Sr2HoPaO6 [P21/c] by ML-r²SCAN → isochoric specific heat capacity (298 K) 0.32 kJ/(kg K)
BaPIn2Te4 [P2/m] by ML-r2SCAN+rVV10 → estimated energy gap including spin-orbit interaction 0.0 eV
orthorhombic Sn5Pt2Au2 intermetallic [Cmce] by ML-r²SCAN → Fermi velocity v_F (rms) 6.7 ×10⁵ m/s
tetragonal magnesium zinc selenide (Mg2Zn3Se5) [I-4m2], (0 0 1)-oriented surface by ML-r2SCAN+rVV10 → estimated band gap at the surface 2.3 eV
Ti3MnZn5Ni12Pt3 [P1] by ML-r²SCAN → magnetic moment per atom 0.20 μ_B/atom
tetragonal Co2In2MgTi3Zn [P4mm] by ML-r²SCAN → T_CW 199 K
tetragonal Nb2AlPd9 intermetallic [P4/mmm] by ML-r²SCAN → formation energy with SOC -0.5 eV atom⁻¹
tetragonal As2CuGeO2Sr2 [P-4m2] by ML-r²SCAN → Poisson's ratio (μ) 0.26
orthorhombic disilicon dinitride oxide (110) on top of cubic indium arsenide (110) by ML-r2SCAN+rVV10 → interface dipole potential 0.7 eV
LaIrSn2 [Immm] by ML-r²SCAN → electronic DOS at the Fermi energy 0.39 per eV per atom
Ac2Ba2In2N [I41/amd] by ML-r²SCAN → cohesion energy 3.6 eV atom⁻¹
tetragonal scandium iridium silicide (ScIr2Si2) [I4/mmm] by ML-r²SCAN → volume-normalised absorption cross-section of a small spherical particle in water over 700–1350 nm 5.7 μm²/μm³
tetragonal Al8Cu2La8MnSn [P4/mmm] by ML-r²SCAN → ratio of bulk modulus to shear modulus 1.7
kesterite Cu2MgSe4Sn, Pt_Mg defect by ML-r2SCAN with HSE06 band edges (remark: further charges may be stable) → (0/-) thermodynamic transition level below the conduction band edge 0.2 eV
tetragonal SrPd2Ga2 intermetallic [P4/nmm] by ML-r²SCAN → elastic tensor component C66 10 GPa
triclinic Cl6CoI6Sr7 [P1] by ML-r2SCAN+rVV10 → vibrational free energy at 1000 K -514 meV/atom